Estimated by a model fitted to DFT

## Fm-3m TaC(100) on Pa-3 MgSe2(110)
estimated r²SCAN+rVV10 results
remark: this method failed a lab check: work of separation
interfacial work of separation: 0.9 J/m²

## monoclinic PbTi₃O₇(100)/cubic CdF₂(110)
estimated r²SCAN+rVV10 results
interfacial work of separation: 1.2 J/m²

## P-3m1 HfTe2(0001) on R-3m NiCl2(0001)
estimated r²SCAN+rVV10 results
remark: this method failed a lab check: work of separation
interfacial work of separation: 0.2 J/m²

## cubic ZrN(100)/tetragonal FePt(001)
estimated r²SCAN+rVV10 results
interfacial work of separation: 2.6 J/m²

## orthorhombic Cu₂SnTe₃(101)/hexagonal Ru₇B₃(0001)
estimated r²SCAN+rVV10 results
interfacial work of separation: 3 J/m²

## hexagonal Zr₅Al₃C(0001)/orthorhombic Ag₂BaSnS₄(010)
estimated r²SCAN+rVV10 results
remark: this method failed a lab check: work of separation
interfacial work of separation: 2.2 J/m²

## tetragonal TaO₂(100)/rutile-type IrO₂(100)
estimated r²SCAN+rVV10 results
interfacial work of separation: 2.8 J/m²

## P42/mnm RuO2(110) on R-3m KLaS2(0001)
estimated r²SCAN+rVV10 results
remark: this method failed a lab check: work of separation
interfacial work of separation: 0.5 J/m²

## Ca(001)/β-silicon nitride-structured Si₃N₄(0001)
estimated r²SCAN+rVV10 results
remark: this method failed its lab check
interfacial work of separation: 2.2 J/m²

## tetragonal CuAu(110)/tetragonal AgLaOS(001)
estimated r²SCAN+rVV10 results
remark: this method failed a lab check: work of separation
interfacial work of separation: 1.7 J/m²

## Fm-3m HoS(100) on Pbam Bi2Al4O9(001)
estimated r²SCAN+rVV10 results
remark: this method failed a lab check: work of separation
interfacial work of separation: 1.1 J/m²

## orthorhombic Ge₂ON₂(010)/monoclinic InTaO₄(010)
estimated r²SCAN+rVV10 results
interfacial work of separation: 2.1 J/m²

## I4/mmm Pt2Si(101) on P-6m2 InSe(0001)
estimated r²SCAN+rVV10 results
remark: this method failed a lab check: work of separation
interfacial work of separation: 1 J/m²

## orthorhombic MoO₃(100)/orthorhombic HfGeTe₄(010)
estimated r²SCAN+rVV10 results
interfacial work of separation: 0.2 J/m²

## P63mc InN(10-10) on Pnma SrHfO3(010)
estimated r²SCAN+rVV10 results
interfacial work of separation: 1.7 J/m²

## hexagonal YCu₅(101̄0)/L12 ScRh₃(111)
estimated r²SCAN+rVV10 results
interfacial work of separation: 3.5 J/m²